ML-r2SCAN+rVV10 predicts that the (110) surface of NaRe2O4F7 (P2/c) has a surface energy σ of 0.18 J/m^2.

ML-r2SCAN meta-GGA predicts that tetragonal Cu₄PdIn₂Sb₃ (P4̄m2) has a B_0 of 87 GPa.

ML-r2SCAN meta-GGA predicts that the silica–Ba₃Zr interface (remark: a learned potential made the glass; this method failed a lab check) has an effective work function of the metal on the dielectric of 2.82 eV.

ML-r2SCAN+rVV10 gives tetragonal AgLiKSbS₄ (I4̄) (evaluated at temperature T = 300 K) a phonon thermal conductivity of the isotopically pure crystal of 0.77 W/mK.

ML-r2SCAN meta-GGA gives non-crystalline Si₀.₅₁Sr₀.₃₅La₀.₁₄O₁.₁₈₉N₀.₂₆₁ (remark: a learned potential made the glass) an estimated gap with tail states of 3.38 eV.

ML-r2SCAN+rVV10 gives a (121)-oriented surface of orthorhombic LaDyO₃ (Pnma) (remark: 4f levels left out) an IP of 5.68 eV.

ML-r2SCAN meta-GGA predicts that a (010)-oriented surface of monoclinic Ti₃O₃N₂ (Cm) (from the bulk band edges) has an IP of 6.24 eV.

ML-r2SCAN meta-GGA predicts that tetragonal Ru₂₁Co₃V₁₄Mn₈Tm₂ (I4̄2d) has an elastic shear modulus of 103 GPa.

ML-DD-RSH-CAM predicts that interstitial Se in tetragonal WMoCu₄Se₈ (I4̄2m) (remark: further charges may be stable) has an E(0/-) - E_VBM of 1.76 eV.

ML-HSE06+SOC gives Si0.75Ge0.25/Si0.15625Ge0.84375 on GaAs(001) (remark: this method failed a lab check) a conduction band step from Si₀.₇₅Ge₀.₂₅ to Si₀.₁₅₆₂₅Ge₀.₈₄₃₇₅ of 0.55 eV.

ML-r2SCAN+rVV10 with HSE06 band edges gives the Ba₂ZnO₃(001)/strontium selenide (100) interface a valence band step from SrSe to Ba₂ZnO₃ of -1.24 eV.

ML-r2SCAN with hybrid band edges gives a Ga₀.₆Si₀.₄O₁.₀₃N₀.₄₄ gate dielectric on InGaAs₂ (remark: a learned potential made the glass; this method failed a lab check) a conduction band discontinuity (Ga₀.₆Si₀.₄O₁.₀₃N₀.₄₄ relative to InGaAs₂) of 1.87 eV.

ML-r2SCAN meta-GGA predicts that tetragonal RuCo₃La₂Si₄ (P4̄m2) has a formation energy per atom of -0.71 eV atom⁻¹.

ML-r2SCAN+rVV10 gives rhombohedral Zn₂TeO₃Cl₂ (R3m) an effective mass of electrons of 1.48 m₀.

ML-r2SCAN+rVV10 gives yttrium scandate (100) grown on boron carbide (010) (remark: this method failed a lab check) a work of interfacial separation of 2.70 J/m^2.

ML-r2SCAN meta-GGA gives LaScS2Te (Cmcm) a valence-band hole effective mass of 0.46 m₀.